A fitted model's guesses for known or invented materials:

## NaBr(100) [Fm-3m]/SrTiO3(110) [Pm-3m] heterostructure
ML-r2SCAN+rVV10 with HSE06 band edges results
valence offset (film less substrate): 0.06 eV

## GaSb(110) [F-43m]/CeO2(110) [Fm-3m] heterostructure, lattice match 2
ML-r2SCAN+rVV10 with HSE06 band edges results
valence offset (film less substrate): 2.74 eV

## ZnSe2(100) [Pa-3]/PrSF(001) [P4/nmm] heterostructure
ML-r2SCAN+rVV10 with HSE06 band edges results
remark: 4f levels left out
valence offset (film less substrate): 1.54 eV

## Mg2V2O7(001) [P-1]/Ca4As2O(001) [I4/mmm] heterostructure
ML-r2SCAN+rVV10 with HSE06 band edges results
valence offset (film less substrate): -3.87 eV

## NiSi3P4(101) [I-42m]/RbLaO2(10-14) [R-3m] heterostructure
ML-r2SCAN+rVV10 with HSE06 band edges results
valence offset (film less substrate): 1.61 eV

## Immm Rb2PtS2(001) on P63/mmc CuAlO2(10-10)
ML-r2SCAN+rVV10 with HSE06 band edges results
valence offset (film less substrate): 2.63 eV

## SnS(100) [Pnma]/ZnO(11-20) [P63mc] heterostructure
ML-r2SCAN+rVV10 with HSE06 band edges results
valence offset (film less substrate): 1.98 eV

## P63mc CdBr2(0001) [4H polytype] on P42/mnm ZnF2(101)
ML-r2SCAN+rVV10 with HSE06 band edges results
valence offset (film less substrate): 1.61 eV

## Fm-3m RbF(100) on I41/a SrMoO4(001)
ML-r2SCAN+rVV10 with HSE06 band edges results
valence offset (film less substrate): -1.02 eV

## SiS2(010) [Ibam]/LiC(011) [Immm] heterostructure
ML-r2SCAN+rVV10 with HSE06 band edges results
valence offset (film less substrate): -0.80 eV

## NdSF(001) [P4/nmm]/BaSnO3(110) [Pm-3m] heterostructure, lattice match 3
ML-r2SCAN+rVV10 with HSE06 band edges results
remark: 4f levels left out
valence offset (film less substrate): 1.58 eV

## Pm-3m Ca3PN(110) on Pm-3m CsHgF3(100)
ML-r2SCAN+rVV10 with HSE06 band edges results
valence offset (film less substrate): 2.24 eV

## AgAlTe2(101) [I-42d]/Te4O9(0001) [R-3] heterostructure
ML-r2SCAN+rVV10 with HSE06 band edges results
valence offset (film less substrate): 2.55 eV

## P63mc AlN(11-20) on P63/mmc MoS2(0001)
ML-r2SCAN+rVV10 with HSE06 band edges results
valence offset (film less substrate): -0.98 eV

## AlF3(0001) [R-3c]/PbSe(100) [Fm-3m] heterostructure
ML-r2SCAN+rVV10 with HSE06 band edges results
valence offset (film less substrate): -7.25 eV

## Tm2O2S(0001) [P-3m1]/Sb2Se3(100) [Pnma] heterostructure
ML-r2SCAN+rVV10 with HSE06 band edges results
remark: 4f levels left out
valence offset (film less substrate): -0.52 eV